Q: What does ML-r²SCAN+rVV10 give for YMnBi2 intermetallic [P6/mmm, no. 191]?
A: The shear modulus G is 30.0 GPa.

Q: What does ML-DFT-r2SCAN give for Nb2WO8 [Pmmn]?
A: The shear modulus G is 57 GPa.

Task: estimate the ML-DFT-r2SCAN result for Sr2IrPtZn6 intermetallic [Fm-3m, no. 225].
Answer: shear modulus G 29.1 GPa

Task: estimate the ML-DFT-r2SCAN result for the manganese rhodium titanium telluride MnRhTiTe4 [P1, no. 1].
Answer: shear modulus G 26.4 GPa

Task: estimate the ML-r²SCAN+D3 result for Sb2TeO2 [R-3m, no. 166].
Answer: shear modulus G 21.0 GPa

Task: estimate the ML-r²SCAN+rVV10 result for Y4TeS2 [C2/m].
Answer: shear modulus G 39.2 GPa

Task: estimate the ML-DFT-r2SCAN result for the niobium indium nitride Nb3InN [Cmcm, no. 63].
Answer: shear modulus G 68 GPa

Q: What does ML-DFT-r2SCAN give for Y2SnS [Cmcm]?
A: The shear modulus G is 43.7 GPa.